Estimated by a model fitted to DFT

Task: estimate the ML-predicted HSE06 result for niobium on the gallium site next to substitutional yttrium on the gallium sublattice in CuAu-I ordered InGaAs2 (P-4m2) (an ordered alloy) (remark: shallow levels aren't counted).
Answer: transition level above valence band (+2/0) 0.34 eV

Q: What does ML-HSE06 give for the Cl_Se-Si_Zn pair in zinc-blende ZnSe (remark: shallow levels aren't counted)?
A: The +3/+1 level, VBM-referenced is 1.21 eV.

Q: What does surrogate HSE06 give for a complex of a Be atom occupying a Mo site and a vacancy on the S site in molybdenite (MoS2) (P63/mmc) (remark: shallow levels aren't counted)?
A: The ε(0/-1) above the valence band maximum is 0.57 eV.

Task: estimate the surrogate HSE06 result for C on O's site next to interstitial F in C-type Sc2O3 (remark: shallow levels aren't counted).
Answer: transition level above valence band (+1/0) 3.39 eV